| crystal | symmetry | case | method | migration barrier [eV] |
|---|---|---|---|---|
| ZrPd₂Pt₈ | C2/m | interstitial Zr (Zrᵢ) diffusion, path: the easiest | ML-r²SCAN on a learned potential's paths | 1.69 |